Within ML-DFT (r2SCAN), the (0001) facet of Cs₂Si(NH₂)₆ [R3̄] (from the bulk band edges) is found to have an ionization potential (IP) of 4.0 eV.
Within ML-hybrid DFT (HSE06), the (010) facet of BaCaCuO₃ [C2/m] (from the bulk band edges) is found to have an ionization potential (IP) of 4.4 eV.
Within ML-hybrid DFT (HSE06), the (0001) facet of Pt₂GaSe₅F [P3̄m1] (from the bulk band edges) is found to have an ionization potential (IP) of 7.0 eV.
The (123̄2) facet of Ag₃NbSeTe₃ [R3m] (from the bulk band edges) was studied in ML-hybrid DFT (HSE06), where its ionization potential (IP) equals 4.9 eV.
Within ML-DFT (r2SCAN), the (010) surface of ZrTiO4 [P-1] (from the bulk band edges) is found to have an ionization potential (IP) of 7.9 eV.
The (100) facet of C₈H₂₄F₄N₂Pb [Cmc2₁] (from the bulk band edges) was studied in ML-r²SCAN+rVV10, where its ionization potential (IP) equals 5.7 eV.
The (111) surface of La2MnSe4 [Fd-3m] (from the bulk band edges) was studied in ML-hybrid DFT (HSE06), where its ionization potential (IP) equals 5.2 eV.
The (0001) facet of Sc₆UO₁₂ [R3̄] (from the bulk band edges) was studied in ML-DFT (r2SCAN), where its ionization potential (IP) equals 6.9 eV.
Within ML-hybrid DFT (HSE06), the (100) surface of RbCs2NiF5 [P4/mbm] (from the bulk band edges) is found to have an ionization potential (IP) of 6.2 eV.
Within ML-hybrid DFT (HSE06), the (110) surface of Zn3CrN4 [Pmn21] (from the bulk band edges) is found to have an ionization potential (IP) of 5.8 eV.
The (101̄4) facet of CaHfN₂ [R3̄m] (from the bulk band edges) was studied in ML-DFT (r2SCAN), where its ionization potential (IP) equals 3.5 eV.
Within ML-r²SCAN+rVV10, the (100) facet of SmBiS₃ [P2₁/m] (from the bulk band edges) (remark: 4f levels left out) is found to have an ionization potential (IP) of 5.7 eV.
The (010) facet of C₅H₃ClN₂O₂ [P2₁/c] (from the bulk band edges) was studied in ML-hybrid DFT (HSE06), where its ionization potential (IP) equals 6.7 eV.
Within ML-hybrid DFT (HSE06), the (010) facet of Pb₃ZrTi₂O₁₂ [P2/c] (from the bulk band edges) is found to have an ionization potential (IP) of 8.1 eV.
The (001) facet of AlPS₄ [P4̄2c] (from the bulk band edges) was studied in ML-hybrid DFT (HSE06), where its ionization potential (IP) equals 6.9 eV.
The (112̄0) facet of BaZn₂F₆ [P3̄1m] (from the bulk band edges) was studied in ML-hybrid DFT (HSE06), where its ionization potential (IP) equals 9.2 eV.